The numbers that follow are not calculations or measurements: all are machine-learned estimates of what the specified method would give. Some random noise has been added.

The ML-estimated DFT-r2SCAN number for the interface segregation energy of Al on the Si sublattice at the interface that SiGe(110) forms with Pb (remark: an idealized interface) is about -0.69 eV.
Result for Au(111) deposited over 0.43 ML of S on Re-terminated ReB2(0001) (remark: this method has passed no lab check, and failed one on pairs that react), ML-estimated r2SCAN+rVV10 level, relaxed work of separation: 0.62 J/m².
The table lists the ML-estimated DFT-r2SCAN segregation energy (negative when the best interface site is more stable than a site inside the semiconductor) for the W interstitial located at the Si(001)/Zr6FeAl2 boundary (remark: an idealized interface) as -2.0 eV.
Turning to the Nb(Si)–Co(i) center in zinc-blende Si0.5Ge0.5 (F-43m, #216, ordered alloy structure), the ML-estimated DFT-HSE06 binding energy (positive if they attract) (between neutral defects) amounts to 1.5 eV.
ML-estimated DFT-r2SCAN interface segregation energy (referenced to the dopant inside the semiconductor, negative if the best interface site attracts it) for the TaPt3 (relaxed from COD 1523695)/Si(110) heterointerface hosting a single Al interstitial (remark: an idealized interface): -3.66 eV.
Applied to a vacant site bordered by two In and one S in substitutional positions in Si, ML-estimated DFT-HSE06 gives the vacancy-dopant cluster binding energy (amount by which the neutral cluster lies below all its isolated neutral parts) as about 6.0 eV.
If you need the dopant segregation energy (best interface site relative to the semiconductor interior, negative if the interface is preferred) for Cu at an interstitial site at the interface of ScB2 (relaxed from COD 1510831) on Si(001) (remark: an idealized interface), ML-estimated DFT-r2SCAN gives -2.0 eV.
For an extra C atom between lattice sites at the interface between Y3Si5 (AlB2 type with ordered vacancies) and Ge(110) (remark: an idealized interface), ML-estimated DFT-r2SCAN gives the interface segregation energy (lowest-energy interface site minus semiconductor bulk site) as -3.7 eV.
In this work, the segregation energy for Zn at an interstitial site at an interface site in the Ni3Ge/Si(110) stack (remark: an idealized interface) at the ML-estimated DFT-r2SCAN level is about -1.9 eV.
Going by ML-estimated DFT-r2SCAN, the interface segregation energy (lowest-energy interface site minus semiconductor bulk site) for Te at a site normally held by Si at the buried interface of a-Ga0.7La0.3O1.5-covered Si(001) (remark: an idealized interface; a learned potential made the glass) should be -0.7 eV.
ML-estimated DFT-HSE06 | an interstitial platinum atom neighboring selenium on a lattice site in diamond cubic silicon (#227) | binding energy (positive if they attract) (between neutral defects) | about 1.1 eV
ML-estimated DFT-HSE06 puts the binding energy (positive if they attract) (between neutral defects) for the Be_Mg-Sc_i complex in MgO (magnesium oxide) at 5.0 eV.
For the binding energy of the complex (neutral pair from neutral constituents, energy cost of separating the pair) for Se on N's site next to interstitial Fe in wurtzite GaN (P63mc), the ML-estimated DFT-HSE06 value is 0.63 eV.
